Estimates for ideal, clean interfaces

compound, functional, remark, work of separation [J/m²]
W(111) (Im3̄m)/BiO₂(111) (C2/c) interface, ML-predicted r²SCAN+rVV10, this method failed a lab check: work of separation, 6
TiAl₃(001) (I4/mmm)/ZrB₁₂(100) (Fm3̄m) interface, ML-predicted r²SCAN+rVV10, -, 4.6
TaS₃(102̄) (P2₁/m)/Pt₂Si(101) (I4/mmm) interface, ML-predicted r²SCAN+rVV10, -, 0.8
MgAu(110) (Pm3̄m)/CdTe(110) (F4̄3m) interface, ML-predicted r²SCAN+rVV10, this method failed a lab check: work of separation, 0.9
I4/mmm WSi2(110) on I41md TaAs(103), ML-predicted r²SCAN+rVV10, -, 2.5
Mg(0001)/WB(110) (α-MoB structure) interface, ML-predicted r²SCAN+rVV10, "this method has passed no lab check, and failed one on pairs that react", 2.5
Bi(0001)/MgB₂(101̄1) (aluminium diboride structure) interface, ML-predicted r²SCAN+rVV10, "this method has passed no lab check, and failed one on pairs that react", 0.9
NbSe₂(0001) (P6₃/mmc)/TaO₂(101) (P4₂/mnm) interface, ML-predicted r²SCAN+rVV10, -, 1.2